These calculated values have been blurred a little, so none is exact

[approximate HSE] wurtzite AlN [P63mc], Zn on Al's site next to a vacancy of Al (remark: Zn_Al–v_Al can rearrange into a lower defect; v_Al can rearrange into a lower defect): binding energy for neutral defects (positive = bound) = 0.46 eV
[approximate HSE] ordered Hf0.5Zr0.5O2 [Pc, monoclinic], complex of an oxygen vacancy and a hydrogen interstitial defect, long-range-ordered alloy: binding energy for Fermi level at the host's own trapped hole's level (positive = bound) = -0.21 eV
[approximate HSE] wurtzite GaN [P63mc], Mn on Ga's site next to a vacancy of Ga: binding energy for (Mn(Ga)-V(Ga))′′ from Mn(Ga)′ + V(Ga)′ (positive = bound) = 1.17 eV
[approximate HSE] 2H-MoS2 [P63/mmc], vacancy of S next to a vacancy of S (remark: v_S–v_S(-3) has its parts in two layers): binding energy for Fermi energy at the conduction band edge (positive = bound) = -0.18 eV
[approximate HSE] hexagonal La2O3, complex of germanium replacing lanthanum and zirconium replacing lanthanum (remark: Ge_La–Zr_La(0) has rearranged away from the named sites; the host may rearrange around Ge_La–Zr_La(0); a level of Zr_La(0) may be missing): binding energy for neutral defects (positive = bound) = 2.54 eV
[approximate HSE] m-ZrO2, complex of titanium replacing zirconium and yttrium replacing zirconium: binding energy for (Ti(Zr)-Y(Zr))′ from Ti(Zr)^{×} + Y(Zr)′ (positive = bound) = 0.36 eV
[approximate HSE] Si, complex of a substitutional indium dopant and a substitutional indium dopant: binding energy for neutral defects (positive = bound) = 1.31 eV
[approximate HSE] diamond (C), complex of a substitutional tin dopant and a native carbon interstitial (remark: Sn_C–C_i(0) may not be converged): binding energy for (Sn(C)-C(i))^{×} from Sn(C)^{×} + C(i)^{×} (positive = bound) = 1.72 eV